compound	functional	remark	Schottky barrier to the valence band [eV]
K₂UO₄(001) (I4/mmm) with an Au(111) (Fm3̄m) overlayer	ML-r2SCAN+rVV10 with HSE06 band edges	this method failed a lab check	1.14
PbF₂(110) (Fm3̄m) with an In(101) (I4/mmm) overlayer	ML-r2SCAN+rVV10 with HSE06 band edges	this method failed a lab check	3.87
NaF(100) (Fm3̄m) with an Ag(100) (Fm3̄m) overlayer, fit 2	ML-r2SCAN+rVV10 with HSE06 band edges	this method failed a lab check	5.08
ZnTe(110) (F4̄3m) with a ScB₂(112̄0) (P6/mmm) overlayer	ML-r2SCAN+rVV10 with HSE06 band edges	this method failed a lab check	1.12
BaNiO₃(101̄0) (P6₃/mmc) with an IrGe(001) (Pnma) overlayer	ML-r2SCAN+rVV10 with HSE06 band edges	this method failed a lab check	2.69
MgAl₂Se₄(0001) (R3̄m) with an Au(111) (Fm3̄m) overlayer	ML-r2SCAN+rVV10 with HSE06 band edges	this method failed a lab check	1.10
RuAs₂(101) (Pnnm) with a LaPb₃(100) (Pm3̄m) overlayer	ML-r2SCAN+rVV10 with HSE06 band edges	this method failed a lab check	0.40
CaGeO₃(001) (Pnma) with a Ba₂Nb₅O₉(001) (P4/mmm) overlayer	ML-r2SCAN+rVV10 with HSE06 band edges	this method failed a lab check	3.77
BN(0001) (P6₃/mmc) with an Ir(111) (Fm3̄m) overlayer, fit 2	ML-r2SCAN+rVV10 with HSE06 band edges	this method failed a lab check	2.00
RbLaO₂(101̄4) (R3̄m) with a CuTe(001) (Pmmn) overlayer, fit 2	ML-r2SCAN+rVV10 with HSE06 band edges	this method failed a lab check	0.83
MoS₂(0001) (R3m) with a TiB₂(101̄2) (P6/mmm) overlayer	ML-r2SCAN+rVV10 with HSE06 band edges	this method failed a lab check	0.82
B₆P(101̄1) (R3̄m) with a MgPd(100) (Pm3̄m) overlayer, fit 2	ML-r2SCAN+rVV10 with HSE06 band edges	this method failed a lab check	1.75
Fm-3m Ag(100) on P43212 Cu2S(100)	ML-r2SCAN+rVV10 with HSE06 band edges	this method failed a lab check	0.90
I4/m Nb21S8(110) on P21/c HfO2(11-1)	ML-r2SCAN+rVV10 with HSE06 band edges	this method failed a lab check	4.30
BaF₂(110) (Fm3̄m) with a TaN(101̄0) (P6̄2m) overlayer, fit 3	ML-r2SCAN+rVV10 with HSE06 band edges	this method failed a lab check	7.16
Ag₂BaGeS₄(110) (I4̄2m) with a Pd₂B(101) (Pnnm) overlayer	ML-r2SCAN+rVV10 with HSE06 band edges	this method failed a lab check	0.39
BaBr₂(100) (Pnma) with an Yb(110) (Fm3̄m) overlayer	ML-r2SCAN+rVV10 with HSE06 band edges	this method failed a lab check	4.45
RuSb₂(010) (Pnnm) with a Ti₃AlN(110) (Pm3̄m) overlayer	ML-r2SCAN+rVV10 with HSE06 band edges	this method failed a lab check	0.59
CdSe(0001)A (P6₃mc) with a ZrN(100) (Fm3̄m) overlayer	ML-r2SCAN+rVV10 with HSE06 band edges	this method failed a lab check	1.75
Sr₂Si(100) (Pnma) with a Mo₃B₂(201) (P4/mbm) overlayer	ML-r2SCAN+rVV10 with HSE06 band edges	this method failed a lab check	0.57
MgAl₂O₄(110) (Fd3̄m) with a VN(100) (Fm3̄m) overlayer	ML-r2SCAN+rVV10 with HSE06 band edges	this method failed a lab check	4.24
Si₃N₄(101̄0) (P31c) with a PtCoO₂(011̄2) (R3̄m) overlayer	ML-r2SCAN+rVV10 with HSE06 band edges	this method failed a lab check	1.58
LaCuO₂(112̄0) (R3̄m) with an Ir(110) (Fm3̄m) overlayer	ML-r2SCAN+rVV10 with HSE06 band edges	this method failed a lab check	1.98
In₂Ge₂O₇(010) (C2/m) with an YPt₂(110) (Fd3̄m) overlayer	ML-r2SCAN+rVV10 with HSE06 band edges	this method failed a lab check	3.87